# Values estimated by a neural network for real and hypothetical materials

## intermetallic Ta2Rh3Pt4 [C2/m, monoclinic]
ML-r²SCAN results
interband ε2 (1 eV): 50.2

## FePd15Ge4 (iron palladium germanide) [P4/mmm, tetragonal]
ML-r²SCAN results
states at the Fermi level: 0.383 per eV per atom